Estimated by a model fitted to DFT

We ran estimated r2SCAN+rVV10 on Fd-3m LaRu2(100) on Fm-3m Co2FeAl(100) and found that its W_sep is 4 J/m2. We ran estimated r2SCAN+rVV10 on cubic Ca(110) on cubic ScAl3(100) and found that its W_sep is 1.7 J/m2. When cubic Co2MnSi(110) on cubic ZrOS(100) is calculated with estimated r2SCAN+rVV10 (remark: this method failed a lab check: work of separation), the W_sep is 1.9 J/m2. We ran estimated r2SCAN+rVV10 on P-4m2 Si3Ge(110) [diamond structure (100)] on P213 ZrOS(100) and found that its W_sep is 2.1 J/m2. When hexagonal Hf(10-10) on hexagonal HfB2(10-11) is calculated with estimated r2SCAN+rVV10, the W_sep is 4 J/m2. We ran estimated r2SCAN+rVV10 on cubic PbSe(111) on ε-GaSe(0001) and found that its W_sep is 0.2 J/m2. We ran estimated r2SCAN+rVV10 on tetragonal MgF2(101) on hexagonal GaS(0001) and found that its W_sep is 0.2 J/m2. When A15 Nb3Au(110) on orthorhombic FeAl6(100) is calculated with estimated r2SCAN+rVV10, the W_sep is 4 J/m2.